Pm-3m FeRh(110) grown on I4/mmm Cs2HgO2(110) was studied in ML-r2SCAN+rVV10, where its minimum atom–atom distance between film and substrate equals 1.9 Å.
Sr4AsP2 in I-42d was studied in ML-r2SCAN+rVV10, where its elastic tensor component C13 equals 23 GPa.